At the ML-r2SCAN+U level, BaAc2Mo4O11 (I41/a, No. 88) shows an effective mass of electrons of 2.67 m₀.

According to ML-r2SCAN+rVV10, amorphous Ge15Te38Se47 (remark: a learned potential made the glass) has a formation energy E_f of -0.03 eV atom⁻¹.